Surrogate-model predictions

| Formula | Method | Remark | Work of separation W_sep [J/m²] |
|---|---|---|---|
| Pm-3m ZrIr3(100) on I41/amd MoB(001) | surrogate r²SCAN+rVV10 | - | 5.57 |
| Fm-3m Ag(111) on I41md NbP(101) | surrogate r²SCAN+rVV10 | - | 2.08 |
| trigonal GeO2(10-10) on a trigonal Ba5Ta4O15(0001) substrate | surrogate r²SCAN+rVV10 | - | 0.41 |
| Sb(0001)/orthorhombic perovskite-structured YAlO3(001) stack | surrogate r²SCAN+rVV10 | this method failed a lab check: a work of adhesion's change between two substrates | 0.43 |